Estimated by a model fitted to DFT

- P-3m1 TiSe2(0001)/F-43m GaN(111)A: surrogate r²SCAN+rVV10 (remark: this method failed a lab check: work of separation) W_sep 1.56 J/m2
- Pm-3m PrCd(100)/Pmmn RuB2(110): surrogate r²SCAN+rVV10 W_sep 3.25 J/m2
- P6/mmm YSi2(10-11)/Cmcm Ta3N5(001): surrogate r²SCAN+rVV10 (remark: this method failed a lab check: work of separation) W_sep 1.93 J/m2
- P63/mmc PtSn(10-10) on Pm-3m ZrRh3(100): surrogate r²SCAN+rVV10 W_sep 3 J/m2
- Pnnm OsP2(001)/P-3c1 Mg4Nb2O9(0001): surrogate r²SCAN+rVV10 W_sep 0.91 J/m2
- I-43d Bi4Ge3O12(110)/P2/c InNbO4(110): surrogate r²SCAN+rVV10 W_sep 1.44 J/m2
- Pm-3m RbAu(100)/Amm2 BaTiO3(100): surrogate r²SCAN+rVV10 W_sep 0.69 J/m2
- Cmcm NbB(111)/R-3m Ba3V2O8(01-15): surrogate r²SCAN+rVV10 (remark: this method failed a lab check: work of separation) W_sep 1.41 J/m2
- I41/a BaWO4(101)/Pbam PbZrO3(011): surrogate r²SCAN+rVV10 W_sep 0.89 J/m2
- Tl(0001) in contact with rock salt-type KCl(001): surrogate r²SCAN+rVV10 (remark: this method failed a lab check: a work of adhesion's change between two substrates) W_sep 0.26 J/m2
- Pnma SrNbO3(010)/Pm-3m CsBr(100): surrogate r²SCAN+rVV10 (remark: this method failed a lab check: work of separation) W_sep 0.52 J/m2
- P4/mmm MnIr(110) on Pnma Ru2Si(001): surrogate r²SCAN+rVV10 W_sep 4.46 J/m2
- P63/mmc Ti(10-10)/P63/mmc NbSe2(0001): surrogate r²SCAN+rVV10 W_sep 2.91 J/m2
- Pm-3m ScAl3(110)/I4/mmm TiH2(101): surrogate r²SCAN+rVV10 W_sep 1.76 J/m2
- Cmcm Fe3Al2Si4(021)/Ibam V6Si5(110): surrogate r²SCAN+rVV10 W_sep 3.56 J/m2
- I4/mmm Gd2BiO2(001)/I4/m Ti5Se4(100): surrogate r²SCAN+rVV10 W_sep 1.47 J/m2
- I4/mmm MoSi2(110)/I4/mmm Bi2O2Se(101): surrogate r²SCAN+rVV10 (remark: this method failed a lab check: work of separation) W_sep 0.92 J/m2
- P63/mmc MnSb(10-10)/Fm-3m SrS(100): surrogate r²SCAN+rVV10 (remark: this method failed a lab check: work of separation) W_sep 0.37 J/m2
- P63/mmc PtSb(10-10)/P41212 SiO2(100): surrogate r²SCAN+rVV10 (remark: this method failed a lab check: work of separation) W_sep 1.48 J/m2
- P213 CoSi(100)/P-3m1 Mg3Nb6O11(01-12): surrogate r²SCAN+rVV10 (remark: this method failed a lab check: work of separation) W_sep 2.01 J/m2
- P63/mmc SrIn2P2(0001)/Pnma Sr3SiO(100): surrogate r²SCAN+rVV10 W_sep 1.37 J/m2
- Ccce AuSn4(110)/Fm-3m K2SiF6(111): surrogate r²SCAN+rVV10 (remark: this method failed a lab check: work of separation) W_sep 0.19 J/m2
- Pm-3m CoAl(110)/Pnma GdScO3(100): surrogate r²SCAN+rVV10 (remark: this method failed a lab check: work of separation) W_sep 1.51 J/m2
- P42/mnm RuO2(100)/Pnma Ir2Si(001): surrogate r²SCAN+rVV10 W_sep 2.35 J/m2
- Pm-3m PrMg(100)/P42/mnm MoO2(100): surrogate r²SCAN+rVV10 W_sep 3.29 J/m2
- P4/nmm PrOI(001)/I4/mmm Ba2ZnN2(101): surrogate r²SCAN+rVV10 W_sep 0.26 J/m2
- P63/mmc Tm(10-11) on Pnma PdGe(111): surrogate r²SCAN+rVV10 W_sep 3.65 J/m2
- Pnma Co2Si(001)/Cmc21 Mg2PN3(100): surrogate r²SCAN+rVV10 (remark: this method failed a lab check: work of separation) W_sep 1.34 J/m2
- I4/mmm HfH2(101)/I4/mcm Ba3SiO5(110): surrogate r²SCAN+rVV10 (remark: this method failed a lab check: work of separation) W_sep 1.41 J/m2
- Pbcn FeAl3Si2(110)/Pm-3m NbRh3(111): surrogate r²SCAN+rVV10 W_sep 4.26 J/m2
- Fm-3m NaF(100)/Pbcn AlTaO4(010): surrogate r²SCAN+rVV10 W_sep 1.09 J/m2
- Fm-3m ZrB12(100) on R-3m Bi3Se4(0001): surrogate r²SCAN+rVV10 W_sep 1.27 J/m2